Output of a DFT surrogate for possibly hypothetical materials

ML-r2SCAN+rVV10 with HSE06 band edges run on hexagonal Ti(10-10)/tetragonal ZnCN2(110) stack (remark: this method failed a lab check) finished: φBn = 2.13 eV
ML-r²SCAN run on Si0.68Y0.19La0.13O1.43N0.27 glass (remark: a learned potential made the glass) finished: predicted electronic band gap taking tail states into account = 3.75 eV
ML-r²SCAN run on N13Ti11 (Fmmm) finished: predicted energy gap = 0.00 eV
ML-r²SCAN run on NaInO2 (Pbca) (remark: without LO-TO splitting) finished: maximum zone-center phonon frequency (no LO-TO splitting) = 595 cm-1
ML-r2SCAN+rVV10 with HSE06 band edges run on BaAl2Se4 (I-4), La on Se's site (remark: further charges may be stable) finished: donor level (0/1+) above Ev = 2.45 eV
ML-r²SCAN run on amorphous SiO2/HfO2 interface with 3.6×10¹⁴ samarium atoms per cm² added as an oxide layer (remark: a learned potential made the glass; this method failed a lab check; the HfO2 is largely crystalline) finished: Vth change = -0.492 V
ML-r2SCAN+U+rVV10 run on As2Ba2CuO8 (Imm2) finished: predicted energy gap = 2.47 eV
ML-r²SCAN run on Rb4PdSi2O7 (P-1), (-111) surface, from the bulk band edges finished: valence band maximum below the vacuum level = 3.80 eV
ML-r2SCAN with HSE06's shift run on amorphous B78Hf17Al5 oxide (remark: a learned potential made the glass; this method failed a lab check) finished: predicted optical gap E_opt from Tauc extrapolation = 6.57 eV
ML-r²SCAN run on (0001) BaMg4O8 surface (R-3m), from the bulk band edges finished: valence band maximum below the vacuum level = 2.64 eV
ML-HSE run on Ba2Cu3O5 (Cmmm) finished: high-frequency dielectric constant = 5.02
ML-PBEsol + SOC run on GeInTi (P4/nmm) finished: bulk resistivity at room temperature = 35.8 μΩ-cm
ML-r²SCAN run on (100) GaV5 surface (Cmmm) finished: workfunction = 4.73 eV
ML-r²SCAN run on (111) InSbTa6 surface (Pm-3) finished: surface energy σ = 2.05 J m⁻²
an ML model of a dielectric-dependent hybrid + SOC run on interface of KTaO3 with Ba0.5Pb0.5TiO3, pseudomorphic on La0.5Bi0.5InO3(001) (remark: this method failed a lab check) finished: CBO (second layer − the first layer) = -0.35 eV
ML-r2SCAN with HSE06 band edges run on Pt2Ge/4H-SiC(000-1) contact (remark: this method failed a lab check) finished: φBn = 1.03 eV